Estimated by a model fitted to DFT

formula & theory & remark & work of separation [J/m²] \\
\hline
fcc Co (100) deposited on ZnAl2S4 (111) & estimated r2SCAN+rVV10 & this method failed a lab check: work of separation & 1.5 \\
AgGaSe2 (101) deposited on NiF2 (110) & estimated r2SCAN+rVV10 & - & 0.6 \\
SrPd5 (0001) deposited on YPt2 (111) & estimated r2SCAN+rVV10 & - & 4.7 \\
Cu (110) deposited on ZrGe (010) & estimated r2SCAN+rVV10 & - & 2.8 \\
ZrTe (10-10) deposited on BaCu2S2 (001) & estimated r2SCAN+rVV10 & this method failed a lab check: work of separation & 0.6 \\
Al (100) deposited on AuSn4 (001) & estimated r2SCAN+rVV10 & - & 1.2 \\
Sc5Ge3 (10-10) deposited on AgBr (110) & estimated r2SCAN+rVV10 & this method failed a lab check: work of separation & 2.2 \\
Ba5Nb4O15 (0001) deposited on Sb2Te3 (0001) & estimated r2SCAN+rVV10 & - & 0.3 \\
CaTi2O4 (010) deposited on SrSn (010) & estimated r2SCAN+rVV10 & - & 1.3 \\
VRh3 (100) deposited on Pb (100) & estimated r2SCAN+rVV10 & - & 2.6 \\
Pnma SrRuO3(010) on Cmcm Hf3AlN(001) & estimated r2SCAN+rVV10 & - & 4.9 \\
C2/m BaBiO3(111) on P-3m1 SrMg2N2(0001) & estimated r2SCAN+rVV10 & - & 1.2 \\
Pt (110) deposited on CaS (100) & estimated r2SCAN+rVV10 & this method failed a lab check: work of separation & 2.2 \\
As (0001) deposited on ZrSi2 (001) & estimated r2SCAN+rVV10 & - & 0.8 \\
P6/mmm VB2(10-12) on P213 PdGa(100) & estimated r2SCAN+rVV10 & - & 2.9 \\
Nb3B4 (001) deposited on GaO2H (100) & estimated r2SCAN+rVV10 & this method failed a lab check: work of separation & 1.9 \\
C2/m TaSb2(001) on Fm-3m PtSn2(110) & estimated r2SCAN+rVV10 & - & 2 \\
AlB2-type YSi2 (10-10) deposited on TlInS2 (0001) & estimated r2SCAN+rVV10 & this method failed a lab check: work of separation & 0.4 \\
I4/mcm Hf2Si(001) on Pm-3m PrCd(111) & estimated r2SCAN+rVV10 & - & 2.6 \\
TaC (100) deposited on TlBiS2 (10-11) & estimated r2SCAN+rVV10 & this method failed a lab check: work of separation & 0.7 \\
Fm-3m Ni(110) on 4H SiC(10-10) & estimated r2SCAN+rVV10 & this method failed a lab check: work of separation & 3.7 \\
FeAs2 (010) deposited on Ba3V2O8 (0001) & estimated r2SCAN+rVV10 & - & 0.4 \\
CrSb (0001) deposited on RbAgO (110) & estimated r2SCAN+rVV10 & this method failed a lab check: work of separation & 1.6 \\
Ti (0001) bonded to tugarinovite-type WO2 (100) & estimated r2SCAN+rVV10 & this method has passed no lab check, and failed one on pairs that react & 3.8 \\
SiTe2 (0001) deposited on CuAlS2 (101) & estimated r2SCAN+rVV10 & this method failed a lab check: work of separation & 0.2 \\
Nb3Se4 (11-20) deposited on LaSn3 (111) & estimated r2SCAN+rVV10 & - & 0.9 \\
P63/mmc Os(0001) on I4/mcm Ir3Si(101) & estimated r2SCAN+rVV10 & - & 5.6 \\
Sr (001) bonded to O-terminated delafossite-type PdCoO2 (0001) & estimated r2SCAN+rVV10 & this method has passed no lab check, and failed one on pairs that react & 4.5 \\
LuPd (111) deposited on Sc2Si2O7 (010) & estimated r2SCAN+rVV10 & this method failed a lab check: work of separation & 2.1 \\
LaRh (010) deposited on Ca4As2O (001) & estimated r2SCAN+rVV10 & this method failed a lab check: work of separation & 0.9 \\
F-43m InSb(110) on Pnma CaZrO3(001) & estimated r2SCAN+rVV10 & - & 0.6 \\
PtGe (001) deposited on Si3Ge (112) [diamond structure (110)] & estimated r2SCAN+rVV10 & this method failed a lab check: work of separation & 2.8 \\